Predictions of a model fitted to DFT for known or invented materials (not first-principles results):

InSe monolayer supported on NiTe$_{2}$ by ML-r2SCAN+rVV10 with HSE06 band edges (remark: this method failed a lab check) → electron barrier height 0.55 eV
Ca2 O6 Pu1 Rb1 [R3] by ML-DFT-HSE06 → predicted bandgap energy 3.43 eV
Ga2 I6 Zr1 (0001) surface [R-3] by ML-r2SCAN+D4 → ionization potential 5.63 eV
PuH$_{2}$CAs$_{2}$O$_{6}$ [C2/m] by ML-DFT-r2SCAN → m$_{h}$* 3.8 m₀
Fe(100) (Im-3m) contact to MgTe(11-20) (P6$_{3}$mc) by ML-r2SCAN+rVV10 with HSE06 band edges (remark: this method failed a lab check) → electron barrier height 1.23 eV
Ru2 Ta3 [P4/mmm] by ML-DFT-r2SCAN → ΔE$_{f}$ -0.32 eV atom⁻¹
Al1 Sc1 Ti1 Zn1 [I-4m2] by ML-DFT-r2SCAN → ħω_p 2.30 eV
Ag1 Cu2 Na1 O4 (010) surface [P-1] by ML-DFT-r2SCAN → ionization potential 5.29 eV
Cu1 N2 Zr4 [Cmcm] by ML-DFT-r2SCAN → predicted bandgap energy 0.00 eV
Ba4MgSi2N6 [Fddd], Se on N's site, in the growth that favours it most by ML-r2SCAN with HSE06 band edges (remark: further charges may be stable) → ΔH$_{f}$ (E$_{F}$ = E$_{VBM}$ + E$_{g}$/2) 2.66 eV
Nb1 O1 Se9 Ta4 [R3m] by ML-DFT-HSE06 → predicted bandgap energy 0.00 eV
BaLa2MnSe5 [I4/mcm], at 300 K by ML-DFT-r2SCAN → lattice thermal conductivity κ$_{pure}$ of isotopically pure material 0.87 W/m·K